Machine-learning estimates for possibly hypothetical materials:

[ML-r2SCANh] LaGa3O6 (Pbca) (remark: without LO-TO splitting): highest-frequency Γ mode without LO–TO splitting = 806 cm⁻¹
[ML-r²SCAN] Sb in Co at 550 K: ΔG_seg (bulk → GB) = -0.68 eV
[ML-r2SCAN+rVV10] amorphous Nb0.62Hf0.18Ti0.1Al0.1O2.26 (remark: a learned potential made the glass): Young's modulus = 88 GPa
[ML-r²SCAN] Zn impurity in HCP Co at T = 450 K: ΔG_seg (bulk → GB) = -0.13 eV